Neural-network predictions for materials that may not exist (not simulated directly).

1. film of CoAl on 6H-SiC(000-1): ML-DFT (r2SCAN) interfacial energy 1.7 J/m^2
2. a-Zr0.7Sr0.3O1.7 deposited on GaN: ML-r2SCAN with hybrid band edges (remark: a learned potential made the glass; this method failed a lab check) conduction band offset (CBO, Zr0.7Sr0.3O1.7 relative to GaN) 1.7 eV